Mg1 Ni2 Sc1 (I4/mmm, No. 139) by ML-r²SCAN => isochoric specific heat at 298 K 0.49 J/(g K)
La3MoO6(BO3) (P63) by ML-r²SCAN => isochoric specific heat at 298 K 0.39 J/(g K)
Al2 Ni1 O6 Sn1 (C2/m, No. 12) by ML-r²SCAN => isochoric specific heat at 298 K 0.53 J/(g K)
K2Cr3F8 (P-1) by ML-r²SCAN+U+rVV10 => isochoric specific heat at 298 K 0.74 J/(g K)
Mg1 O8 Sn1 Te2 (P21/c, No. 14) by ML-r²SCAN => isochoric specific heat at 298 K 0.43 J/(g K)
Cu1 Mn1 Se4 Zn2 (I-42m, No. 121) by ML-r²SCAN => isochoric specific heat at 298 K 0.34 J/(g K)
Ba11 Lu4 O38 Sb3 V3 (P1, No. 1) by ML-r²SCAN => isochoric specific heat at 298 K 0.35 J/(g K)
CrO(VO4) (Pnma) by ML-r²SCAN+U => isochoric specific heat at 298 K 0.67 J/(g K)
Na2 S6 Sc5 (R-3m, No. 166) by ML-r²SCAN+rVV10 => isochoric specific heat at 298 K 0.63 J/(g K)
Cr2 Fe1 O6 Sc1 (P-1, No. 2) by ML-r²SCAN+U => isochoric specific heat at 298 K 0.61 J/(g K)
Mg2 O5 Rh2 (Pnma, No. 62) by ML-r²SCAN => isochoric specific heat at 298 K 0.49 J/(g K)
Ba2 Hf3 Se8 (C2/m, No. 12) by ML-r²SCAN => isochoric specific heat at 298 K 0.22 J/(g K)
Na2TeO3 (P21/c) by ML-r²SCAN => isochoric specific heat at 298 K 0.55 J/(g K)
Co1 F14 Fe1 Ge2 (P2/m, No. 10) by ML-r²SCAN+U => isochoric specific heat at 298 K 0.70 J/(g K)
Ca6 Co3 O12 Sc1 (C2, No. 5) by ML-r²SCAN+U => isochoric specific heat at 298 K 0.66 J/(g K)
As4 Cu1 Ga1 Ge1 Si1 (P1, No. 1) by ML-r²SCAN => isochoric specific heat at 298 K 0.34 J/(g K)
C4 Ge2 Rb1 S6 Te3 Tl1 (P213, No. 198) by ML-r²SCAN => isochoric specific heat at 298 K 0.33 J/(g K)
Ag2Np4O11 (R-3c) by ML-r²SCAN => isochoric specific heat at 298 K 0.27 J/(g K)
Hg1 In4 Mg1 Te8 (R3m, No. 160) by ML-r²SCAN+rVV10 => isochoric specific heat at 298 K 0.20 J/(g K)
Be1 Cd1 S2 (I-42d, No. 122) by ML-r²SCAN => isochoric specific heat at 298 K 0.44 J/(g K)
Cs5OsTa4OF29 (P1) by ML-r²SCAN+rVV10 => isochoric specific heat at 298 K 0.38 J/(g K)
TiSbO4 (Imma) by ML-r²SCAN+U => isochoric specific heat at 298 K 0.49 J/(g K)
Mg2 Na1 O6 W1 (P1, No. 1) by ML-r²SCAN+U => isochoric specific heat at 298 K 0.54 J/(g K)
Cu4 Hf1 Sn1 (F-43m, No. 216) by ML-r²SCAN => isochoric specific heat at 298 K 0.26 J/(g K)